Machine-learning estimates, not calculations

ML-r2SCAN+rVV10 gives CoGa₃ (001) [P4₂/mnm] with a dimolybdenum nitride (001) [I4₁/amd] overlayer a work of separation (WoS) of 3.52 J m⁻².
ML-r2SCAN+rVV10 predicts that the AgMg (110)/silicon carbide (101̄0) (4H structure) interface (remark: this method failed its lab check) has an interfacial cleavage energy of 2.29 J m⁻².
ML-r2SCAN+rVV10 predicts that Pt₂Te₃ (0001) [R3̄m] with a magnesium diboride (101̄0) [P6/mmm] overlayer has a work of separation (WoS) of 1.23 J m⁻².
ML-r2SCAN+rVV10 gives InGaSb₂ (100) [P4̄m2] [zincblende (110)] with a barium bismuthate (010) [C2/m] overlayer a work of separation (WoS) of 1.41 J m⁻².